K4Ti3CSe2O8 (space group P2_1/c, monoclinic) / ML-r2SCAN+rVV10 (remark: without LO-TO splitting) / highest Γ-point phonon frequency 1599 1/cm
SrTiGe2O7 (space group P2_1/c, monoclinic) / ML-r²SCAN (remark: without LO-TO splitting) / highest Γ-point phonon frequency 915 1/cm
barium tantalum beryllium nitride (Ba2TaBeN3) (space group Pnma, orthorhombic) / ML-r2SCAN+rVV10 (remark: without LO-TO splitting) / highest Γ-point phonon frequency 1066 1/cm
AgSe(SeGa) (space group P2_1/m, monoclinic) / ML-HSE06 (remark: without LO-TO splitting) / highest Γ-point phonon frequency 298 1/cm
BaHg2Bi2 intermetallic (space group P4_2/nmc, tetragonal) / ML-r2SCAN+rVV10 (remark: without LO-TO splitting) / highest Γ-point phonon frequency 135 1/cm
lutetium vanadium gallium oxide (Lu2V3GaO12) (space group Pm, monoclinic) / ML-r2SCANh (remark: without LO-TO splitting) / highest Γ-point phonon frequency 983 1/cm
Ni5Rh2Pd2 intermetallic (space group P-1, triclinic) / ML-r²SCAN (remark: without LO-TO splitting) / highest Γ-point phonon frequency 264 1/cm
CdZnAsF (space group P4/nmm) / ML-r²SCAN (remark: without LO-TO splitting) / highest Γ-point phonon frequency 280 1/cm